Machine-learning estimates, not calculations

Compound	Functional	Remark	Ideal work of separation (W_sep) [J/m2]
silicon carbide (100) (F-43m) on top of hexagonal gallium(II) sulfide (0001)	ML-estimated r2SCAN+rVV10	-	1.01
P-6m2 WC(10-10) on F-43m BAs(110)	ML-estimated r2SCAN+rVV10	this method failed a lab check: work of separation	2.51